Estimated by a model fitted to DFT

Crystal & Functional & Work of separation [J/m²] \\
\hline
cubic YbIn(110) covered by tetragonal MoO$_{2}$(001) & estimated r²SCAN+rVV10 & 2.01 \\